ML-r2SCAN gives the BaReO3(11-22) surface (P63/mmc, no. 194) an E_surf of 1.25 J/m².